At the ML-r²SCAN+rVV10 with HSE06 band edges level, Er on Sr's site in Sr2GaSiP (P21/m) (in the growth that favours it most) (remark: further charges may be stable) shows a formation energy with Fermi level at valence band top (charge 0) of 1.03 eV.

According to ML-r²SCAN+rVV10 with HSE06 band edges, F on Te's site in CdTe (P6422) (in the growth that favours it most) (remark: further charges may be stable) has a formation energy with Fermi level at valence band top (charge 0) of 1.53 eV.